ML-r2SCAN+rVV10 with HSE06 band edges predicts that cubic SrS(100) contacted by monoclinic CuAl(001) (remark: this method failed a lab check) has an electron Schottky barrier of 0.9 eV.
ML-r2SCAN+rVV10 with HSE06 band edges gives cubic BP(110) contacted by trigonal Ti2O(01-11) (remark: this method failed a lab check) an electron Schottky barrier of 1.2 eV.
ML-r2SCAN+rVV10 with HSE06 band edges gives cubic BeS(110) contacted by orthorhombic CuTe(001) (remark: this method failed a lab check) an electron Schottky barrier of 1.7 eV.
ML-r2SCAN+rVV10 with HSE06 band edges gives trigonal BaMg2As2(0001) contacted by hexagonal TaSi2(10-10) (remark: this method failed a lab check) an electron Schottky barrier of 0.5 eV.
ML-r2SCAN+rVV10 with HSE06 band edges gives orthorhombic RuSb2(110) contacted by orthorhombic MoGe2(001) (remark: this method failed a lab check) an electron Schottky barrier of -0.1 eV.
ML-r2SCAN+rVV10 with HSE06 band edges predicts that cubic InAs(111)A contacted by cubic TiN(100) (remark: this method failed a lab check) has an electron Schottky barrier of -0.3 eV.
ML-r2SCAN+rVV10 with HSE06 band edges predicts that hexagonal GaN(0001)A contacted by cubic BaMoO3(110) (remark: this method failed a lab check) has an electron Schottky barrier of 1.0 eV.
ML-r2SCAN+rVV10 with HSE06 band edges gives P63/mcm Hf5Al3N(10-10) on P21/m Y2S3(10-1) (remark: this method failed a lab check) an electron Schottky barrier of 0.1 eV.
ML-r2SCAN+rVV10 with HSE06 band edges gives Pnma PtSi(100) on Fm-3m CaO(100) (remark: this method failed a lab check) an electron Schottky barrier of 1.7 eV.
ML-r2SCAN+rVV10 with HSE06 band edges predicts that Pnma Co2Si(100) on P-42m AgIn5Se8(001), fit 2 (remark: this method failed a lab check) has an electron Schottky barrier of 0.4 eV.
ML-r2SCAN+rVV10 with HSE06 band edges predicts that cubic Na2O(111) contacted by monoclinic MoO2(010) (remark: this method failed a lab check) has an electron Schottky barrier of 2.8 eV.
ML-r2SCAN+rVV10 with HSE06 band edges predicts that tetragonal KGa3(112) contacted by cubic ZrN(100) (remark: this method failed a lab check) has an electron Schottky barrier of 0.5 eV.